# Neural-network predictions

## non-crystalline Fe65Zr24Ga11
ML-DFT-r2SCAN results
remark: a learned potential made the glass
density: 7.37 g/cc

## AlAs0.9375Sb0.0625/In0.5625Al0.4375P on GaAs(110)
ML-HSE06+SOC results
remark: this method failed a lab check
valence-band edge of AlAs0.9375Sb0.0625 above that of In0.5625Al0.4375P: 0.31 eV